| Crystal | Space group | Case | Theory | Ionization energy [eV] |
|---|---|---|---|---|
| CaCO3 | P-1 | (110) surface | ML-r2SCAN | 6.1 |